# A fitted model's guesses for possibly hypothetical materials (not calculations)

## rhombohedral PdCoO$_{2}$(0001) on hexagonal Sc$_{5}$Si$_{3}$(10-10)
ML-r2SCAN+rVV10 results
remark: this method failed a lab check
ideal work of separation (W$_{sep}$): 5.70 J m⁻²

## rhombohedral TlErS$_{2}$(0001) on tetragonal InGaP$_{2}$(100) [zincblende (110)]
ML-r2SCAN+rVV10 results
remark: this method failed a lab check
ideal work of separation (W$_{sep}$): 0.26 J m⁻²

## cubic RuGe(100) on tetragonal HgCdTe$_{2}$(100) [zincblende (110)]
ML-r2SCAN+rVV10 results
remark: this method failed a lab check
ideal work of separation (W$_{sep}$): 1.37 J m⁻²

## cubic RuAl(100) on cubic In$_{2}$O$_{3}$(110)
ML-r2SCAN+rVV10 results
remark: this method failed a lab check
ideal work of separation (W$_{sep}$): 2.89 J m⁻²

## Cc Cu2SiS3(010) on R-3 CaPdF6(01-12)
ML-r2SCAN+rVV10 results
remark: this method failed a lab check
ideal work of separation (W$_{sep}$): 1.34 J m⁻²

## trigonal SrGeTeO$_{6}$(0001) on orthorhombic SrNbO$_{3}$(100)
ML-r2SCAN+rVV10 results
remark: this method failed a lab check
ideal work of separation (W$_{sep}$): 1.46 J m⁻²

## cubic BAs(110) on rhombohedral AlF$_{3}$(10-14), coincidence cell 3
ML-r2SCAN+rVV10 results
remark: this method failed a lab check
ideal work of separation (W$_{sep}$): 0.72 J m⁻²

## hexagonal Zr(0001) on wurtz-stannite Cu$_{2}$HgSiSe$_{4}$(010)
ML-r2SCAN+rVV10 results
remark: this method failed a lab check
ideal work of separation (W$_{sep}$): 2.59 J m⁻²